Surrogate-model predictions

surrogate HSE06 gives a nearest-neighbor Hᵢ–W_Hf pair in orthorhombic hafnium oxide [No. 29] (remark: shallow levels aren't counted) a charge-state transition level (-4/-3) referenced to the VBM of 5.27 eV.